These calculated values have been blurred a little, so none is exact

[approximate HSE06 hybrid DFT] β-Ga2O3 (C2/m), C on O's site next to interstitial H (remark: C_O–H_i(+5) may not be converged; the host may rearrange around C_O–H_i(+5); C_O(+5) may not be converged): pairing energy (Fermi level at the host's own trapped hole's level, > 0 is attractive) = -1.55 eV
[approximate HSE06 hybrid DFT] gallium nitride (GaN), Ga-site Mn paired with N-site As: pairing energy (Fermi energy at the conduction band edge, > 0 is attractive) = 0.38 eV
[approximate HSE06 hybrid DFT] baddeleyite-type hafnium oxide, Hf-site Y paired with Hf-site In (remark: the host may rearrange around In_Hf–Y_Hf(0)): pairing energy (neutral pair from neutral constituents, > 0 is attractive) = 1.15 eV
[approximate HSE06 hybrid DFT] germanium (Ge), Ga–vacancy pair: pairing energy (Fermi energy at the valence band edge, > 0 is attractive) = 0.59 eV
[approximate HSE06 hybrid DFT] 2H-tungsten disulfide, vacancy on the W sublattice paired with S-site O: pairing energy (O_S^{×} + V_W′ → (O_S-V_W)′, > 0 is attractive) = 0.76 eV
[approximate HSE06 hybrid DFT] hexagonal lanthanum oxide (P-3m1), O-site N paired with La-site Ge (remark: the host may rearrange around N_O(+1)): pairing energy (Ge_La^{•} + N_O^{•} → (Ge_La-N_O)^{••}, > 0 is attractive) = 1.64 eV
[approximate HSE06 hybrid DFT] indium phosphide (InP), vacancy on the P sublattice paired with In-site Mg: pairing energy (Mg_In′ + V_P^{•} → (Mg_In-V_P)^{×}, > 0 is attractive) = 0.63 eV
[approximate HSE06 hybrid DFT] zincblende SiGe, Ge-site Sn paired with Si-site As, atomically ordered alloy (remark: As_Si–Sn_Ge(+1) can rearrange into a lower defect; Sn_Ge(0) can rearrange into a lower defect): pairing energy (As_Si^{•} + Sn_Ge^{×} → (As_Si-Sn_Ge)^{•}, > 0 is attractive) = 0.08 eV
[approximate HSE06 hybrid DFT] zircon (ZrSiO4), Zr-site Y paired with Zr-site La: pairing energy (Fermi level at the host's own trapped electron's level, > 0 is attractive) = -0.11 eV
[approximate HSE06 hybrid DFT] monoclinic zirconia, Zr-site Si paired with Zr-site Nb: pairing energy (Nb_Zr′ + Si_Zr^{×} → (Nb_Zr-Si_Zr)′, > 0 is attractive) = -0.26 eV
[approximate HSE06 hybrid DFT] IGZO (InGaZnO4) (P2/m), vacancy on the In sublattice paired with O-site N, atomically ordered alloy (remark: N_O–v_In(+2) may not be converged; the host may rearrange around N_O(+2); the host may rearrange around v_In(0)): pairing energy (N_O^{••} + V_In^{×} → (N_O-V_In)^{••}, > 0 is attractive) = 5.9 eV
[approximate HSE06 hybrid DFT] wurtzite ZnO (P63mc), Cu on Zn's site next to Sn on Zn's site: pairing energy (Fermi energy at the valence band edge, > 0 is attractive) = -0.47 eV
[approximate HSE06 hybrid DFT] 4H-silicon carbide, Si-site Ti paired with a C-on-Si antisite defect: pairing energy (neutral pair from neutral constituents, > 0 is attractive) = 0.31 eV
[approximate HSE06 hybrid DFT] HZO (HfZrO4) (Pc), Hf-site Ta paired with Hf-site Mg, atomically ordered alloy: pairing energy (Mg_Hf′′ + Ta_Hf^{•} → (Mg_Hf-Ta_Hf)′, > 0 is attractive) = 0.68 eV
[approximate HSE06 hybrid DFT] quartz (silica) (P3221), Si-site Sn paired with O-site S (remark: S_O–Sn_Si(+3) may not be converged; S_O(+2) may not be converged; the host may rearrange around S_O(+2)): pairing energy (S_O^{••} + Sn_Si^{×} + h⁺ → (S_O-Sn_Si)^{•••}, > 0 is attractive) = 2.7 eV
[approximate HSE06 hybrid DFT] theta-alumina, O-site N paired with O-site F: pairing energy (F_O′ + N_O′ → (F_O-N_O)′′, > 0 is attractive) = 0.2 eV
[approximate HSE06 hybrid DFT] aluminum nitride (AlN), N self-interstitial paired with the N self-interstitial: pairing energy (N_i′ + N_i^{×} → (N_i-N_i)′, > 0 is attractive) = 0.82 eV
[approximate HSE06 hybrid DFT] hafnium silicate (HfSiO4) (I41/amd), Hf-site Y paired with Hf-site Ti: pairing energy (neutral pair from neutral constituents, > 0 is attractive) = 0.43 eV
[approximate HSE06 hybrid DFT] silicon (Si), As–vacancy pair: pairing energy (neutral pair from neutral constituents, > 0 is attractive) = 1.89 eV
[approximate HSE06 hybrid DFT] bixbyite indium oxide, In-site Sn paired with O-site C (remark: C_O–Sn_In(+7) has rearranged away from the named sites; C_O–Sn_In(+7) may not be converged; C_O(+6) may not be converged): pairing energy (Fermi level at the host's own trapped hole's level, > 0 is attractive) = -2.15 eV